Surrogate-model predictions for known or invented materials.

When Nb1 Te1 (P6_3/mmc) is calculated with ML-DFT (PBEsol), the resistivity at 300 K is 41.0 μΩ cm.
We ran ML-r²SCAN+rVV10 on amorphous Al51Si49 oxynitride with 29% N (remark: a learned potential made the glass) and found that its density is 2.89 g/cm³.
We ran ML-DD-RSH-CAM on a N substitutional on O in B2 Ba2 Mg1 O6 (R-3m) (remark: further charges may be stable) and found that its transition level above valence band (0/-1) is 4.17 eV.
We ran ML-HSE06 hybrid DFT on CeNiCu (C2/m) and found that its predicted band gap is 0.00 eV.
We ran ML-r2SCAN meta-GGA on O8 Ti3 Zr1 (Amm2) and found that its shear modulus is 83 GPa.
When a neutral Zn vacancy in TiZn2Si3Bi4O18 (P212121) (Zn-rich) is calculated with ML-r2SCAN meta-GGA, the formation energy is 5.79 eV.
When the (100) surface of CuPbScS4 (I-4) (from the bulk band edges) is calculated with ML-HSE06 hybrid DFT, the ionization potential is 6.40 eV.
We ran ML-r²SCAN+rVV10 on H3 N2 O3 P1 Si4 Zn1 (Pc) and found that its mean electron effective mass is 0.71 electron masses.
We ran ML-r²SCAN+rVV10 on a-Sb26Sn18Ge12Te44 (remark: a learned potential made the glass) and found that its formation energy is -0.01 eV/atom.
When a film of Ta2O5(100) on ZnGeN2(010) is calculated with ML-r²SCAN+rVV10 with HSE06 band edges, the valence offset (film less substrate) is -1.12 eV.
We ran ML-BEEF-vdW, on RPBE's structures on the Ca1 Li1 S3 Y1(101) surface (C2/m) and found that its adsorption energy of Cl by BEEF-vdW is -0.17 eV.
When a-As27S73 is calculated with ML-r²SCAN+D3 (remark: a learned potential made the glass), the formation energy is 0.00 eV/atom.
When RbZn2(BO3)Cl2 (R32) is calculated with ML-HSE06 hybrid DFT, the formation energy is -1.99 eV per atom.
We ran ML-r2SCAN meta-GGA on As1 Pd2 Sb1 Sr1 (P4/nmm) and found that its plasma frequency is 4.21 eV.
We ran ML-r2SCAN meta-GGA on Ge1 In1 Mg4 Pt2 (P-6m2) and found that its predicted band gap is 0.00 eV.
We ran ML-r²SCAN and r²SCAN+rVV10 on Bi1 Ge1 Li1 S4 (Imma) and found that its static dielectric constant is 28.2.
When GaTe monolayer contacted by RhTe2 is calculated with ML-r²SCAN+rVV10 with HSE06 band edges (remark: this method failed a lab check), the electron barrier is 1.07 eV.
When Ga7 Ru8 V7 (C2/m) is calculated with ML-r2SCAN meta-GGA, the bulk modulus is 212 GPa.
When the Re3 Si4 W1(211) surface (Im-3m) is calculated with ML-DFT (PBEsol), the work function is 4.82 eV.
We ran ML-r²SCAN+rVV10 on Cs2 Cu3 Hg3 Rb1 Se6 (P-4) and found that its static dielectric constant is 13.6.
We ran ML-r2SCAN meta-GGA on the (10-11) surface of Y3Mg10Al2Ag4Ir (P-31m) and found that its adsorption energy of F by r2SCAN is -2.73 eV.
When Au1 Pd1 Zr4 (P4/mmm) is calculated with ML-r2SCAN meta-GGA, the formation energy is -0.47 eV per atom.
When Cr3 Ga4 V5 (P-6m2) is calculated with ML-r2SCAN meta-GGA, the predicted band gap is 0.00 eV.
We ran ML-r2SCAN meta-GGA on Ra3Hf6O9N4 (P3) and found that its shear modulus is 72 GPa.
We ran ML-r2SCAN meta-GGA on the amorphous SiO2/HfO2 interface modified by an oxide layer of 75 at.% Ba and 25 at.% In on a cation basis (remark: a learned potential made the glass; this method failed a lab check; the HfO2 is largely crystalline) and found that its threshold shift is -1.149 V.
We ran ML-r²SCAN+rVV10 on C3H9NO3Se (P2_12_12_1) and found that its predicted band gap is 4.88 eV.
When ZrVSi in contact with β-Ga2O3(001) is calculated with ML-r2SCAN meta-GGA, the interface energy is -1.50 J/m².
We ran ML-r2SCAN meta-GGA on Co1 Pd6 Sb1 (Fm-3m) and found that its bulk modulus is 172 GPa.
We ran ML-r2SCAN meta-GGA on Hf2 Sn5 Y2 (C2/m) and found that its plasma frequency is 2.75 eV.
When the Co3 Y1(111) surface (Pm-3m) is calculated with ML-r2SCAN meta-GGA, the adsorption energy of H by r2SCAN is -0.77 eV.
When Br3 Cs1 Sc1 (C2/m) is calculated with ML-r²SCAN+rVV10, the bulk modulus is 18.4 GPa.
When Mn2 Pb1 Pt5 (Pbam) is calculated with ML-r2SCAN meta-GGA, the formation energy is -0.45 eV per atom.